Estimated by a model fitted to DFT

Calculations on P63/mmc Pt2Si3(0001) on Pnma ZrGe(001) with ML-r²SCAN+rVV10 yield an interfacial work of separation of 2.51 J/m². Calculations on I4/mmm SnF4(001) on Cmc21 SrBi2Ta2O9(100) with ML-r²SCAN+rVV10 yield an interfacial work of separation of 0.43 J/m².